Values estimated by a neural network for known or invented materials.

Formula & Theory & Remark & Result \\
\hline
Bi (0001) coating on NaF (110) & ML-r2SCAN+rVV10 with HSE06 band edges & - & electron barrier 4.17 eV \\
a-Si19C60H21 (density 2.656 g/cm³) & ML-r2SCAN+rVV10 & a learned potential made the glass & formation energy 0.35 eV/atom \\